Machine-learning estimates for known or invented materials (not first-principles results).

Compound & Symmetry & Functional & Mean longitudinal polar phonon [meV] \\
\hline
CaYFe3O7 & P21 & ML-r²SCAN & 62.4 \\
CaYGaGeO$_6$ & Pm, monoclinic & ML-r²SCAN & 75.0 \\
InYAs$_2$ & I-42d, tetragonal & ML-r²SCAN+rVV10 and r²SCAN & 26.6 \\
SrSnSe2 & Pmc21 & ML-r²SCAN+rVV10 and r²SCAN & 19.4 \\
RbBa$_6$NaSb$_2$S$_6$O$_6$ & R-3c, rhombohedral & ML-r²SCAN & 34.0 \\
ZnNiSi$_2$O$_6$ & C2/c, monoclinic & ML-r²SCAN+rVV10 and r²SCAN & 72.6 \\
MgCdAsI & Pmma & ML-r²SCAN+rVV10 and r²SCAN & 17.1 \\
HfCO$_4$ & I4$_1$/a, tetragonal & ML-r²SCAN & 70.7 \\
TlAgS & Cmcm, orthorhombic & ML-r²SCAN+rVV10 and r²SCAN & 17.7 \\
SrLa$_4$Lu$_4$TiO$_{15}$ & Cmmm, orthorhombic & ML-r²SCAN & 62.0 \\
BaSrH$_3$I & P3m1, trigonal & ML-r²SCAN & 70.1 \\
Pu$_3$Ti$_3$Pb$_2$O$_{16}$ & R-3, rhombohedral & ML-r²SCAN & 59.6 \\
Fr$_3$TiBiWO$_8$ & P-1, triclinic & ML-r²SCAN & 37.1 \\
LuAl$_4$Ga$_3$Ag$_8$Se$_{16}$ & C2/m, monoclinic & ML-r²SCAN+rVV10 and r²SCAN & 23.8 \\
CaGe$_2$P$_2$ & P4$_2$mc, tetragonal & ML-r²SCAN & 25.1 \\
CuMnIrO$_6$ & C2/c, monoclinic & ML-r²SCAN & 58.4 \\
Ca4Hg3H14 & P-62m & ML-r²SCAN & 63.9 \\
Na$_2$GaAlTe$_2$O$_2$ & C2, monoclinic & ML-r²SCAN & 34.1 \\
BeGeP$_2$ & I-42d, tetragonal & ML-r²SCAN & 51.6 \\
KFeO$_2$ & Cmcm, orthorhombic & ML-r²SCAN & 41.3 \\
BaAg2SnSe2S2 & C2 & ML-r²SCAN+rVV10 and r²SCAN & 19.0 \\
RbLaZnTe$_3$ & Cmcm, orthorhombic & ML-r²SCAN+rVV10 and r²SCAN & 17.4 \\
ordered Bi$_2$Te$_{1.5}$S$_{1.5}$ & Cm, monoclinic & ML-r²SCAN+rVV10 and r²SCAN & 20.2 \\
CaMg$_2$As$_2$ & Pnma, orthorhombic & ML-r²SCAN & 28.4 \\